Estimated by a model fitted to DFT

surrogate HSE06 run on 4H-SiC (P63mc), Br on C's site next to O on C's site finished: binding energy Eb (Br_{C}^+1 + O_{C}^0 → (Br_{C}-O_{C})^+1, positive = bound) = 1.28 eV
ML-estimated HSE06 run on zinc-blende BN, Y-H pair (Y_{B}–H_{i}) finished: binding energy Eb (Y_{B}^0 + H_{i}^+1 → (Y_{B}-H_{i})^+1, positive = bound) = 1.5 eV